ML estimates (not first-principles results).

Cu1 Nb1 S2 Se4 V1 (space group Cmcm, orthorhombic); ML-r2SCAN+rVV10; theoretical density 5.33 g/cm^3
Ba8 Bi3 Hf5 O24 (space group I4/mmm, tetragonal); ML-r2SCAN meta-GGA; theoretical density 8.19 g/cm^3
Mg2Al2S5 (space group P-3m1); ML-r2SCAN+rVV10; theoretical density 2.42 g/cm^3
GeP2 (space group Pnma); ML-r2SCAN+rVV10; theoretical density 3.50 g/cm^3
Al2 O13 W5 (space group P-1, triclinic); ML-r2SCAN+rVV10; theoretical density 9.2 g/cm^3
B3 Hf1 Nb3 O16 Si1 (space group P-4m2, tetragonal); ML-r2SCAN meta-GGA; theoretical density 5.63 g/cm^3
ordered SrZr0.75Ti0.25Bi (space group P4/mmm, tetragonal); ML-r2SCAN+rVV10; theoretical density 6.90 g/cm^3
Al6 Co1 Mg6 Ni1 Rh4 (space group P-62m, hexagonal); ML-r2SCAN meta-GGA; theoretical density 5.14 g/cm^3
Ba1 Rh2 Sn4 (space group Pnma, orthorhombic); ML-r2SCAN meta-GGA; theoretical density 8.21 g/cm^3
Ni1 Ru2 (space group Cm, monoclinic); ML-r2SCAN meta-GGA; theoretical density 11.4 g/cm^3
ordered CsPrSe0.5Te1.5 (space group P3m1, trigonal); ML-r2SCAN+rVV10; theoretical density 5.29 g/cm^3
Hf2Ni6Ag4Te3S8 (space group Pmmn); ML-r2SCAN+rVV10; theoretical density 6.78 g/cm^3
Ca3Rh2Ag (space group P4/mmm); ML-r2SCAN meta-GGA; theoretical density 5.59 g/cm^3
C5 Cr6 (space group Pmmm, orthorhombic); ML-r2SCAN meta-GGA; theoretical density 6.23 g/cm^3
Ge1 N4 Ni1 (space group I422, tetragonal); ML-r2SCAN meta-GGA; theoretical density 4.15 g/cm^3
Am1 O4 V1 (space group P4/nbm, tetragonal); ML-r2SCAN meta-GGA; theoretical density 7.78 g/cm^3